Estimates, from a fitted model

Columns: ML-estimated volume per atom [Å³]; ML-estimated rigidity modulus [GPa]
ScCu₂Yb | 19.4 28.0
Ti₀.₂₃₇₅Zr₀.₀₁₂₅Ce₀.₂₅Hf₀.₂₅Sn₀.₂₅O₂ | 12.2 71
AlGeP₃ | 18.5 55
Sb₆Cl₇ | 30 7.7
La₃SBi₅ | 30 22.1
Os₇P₄ | 13.5 115
SrFe₄P₂ | 14.7 49.7
ZrFe₅.₉₅Ni₀.₀₅Ge₆ | 13.6 87
H₄MnC₆N₄O₂ | 11.9 10.5
Ba₂₁Mn₄Sb₁₈ | 39 17.9
SrLu2O4 [Pnma] | 14.0 72
Sm₀.₉₄Nd₀.₀₆Fe₃Bi₄O₁₂ | 13.4 43.2
W₆GaCl₁₅ | 26 8.7
CsLaPdO3 | 18.0 38.4
Cs₂GeI₆ | 43 5.3
Ag₂SrSiTe₄ | 30 13.0
K₄Nb₁₁Al₂C₂₀F | 13.2 89
SnC₈N₆ | 16.4 8.2
Ca₆Mo₂HN₆ | 15.2 51
Ag₂HgGeSe₄ | 26 14.2
Na5CuHO4 | 13.2 22.3
Li₂NiH₂₀S₂O₁₈ [P2₁/c] | 8.9 14.2
FeTl₃Br₅ | 32 7.7
YbCu₀.₂Au₀.₈ | 23 23.3
RbHgBr₃(H₂O)₂ | 19.5 5.9
PbBaLaSbO6 [Pc] | 15.5 52
EuAlRh | 21 33.5
Sr₂SF₂ | 20 37.9
Y₂ZrTe₅ | 29 28.0
Te₂SbPb₂CuS₃ | 26 15.9
Y₀.₀₅Tb₀.₉₅ | 32 22.4
Ga2AsPd3 | 15.4 35.6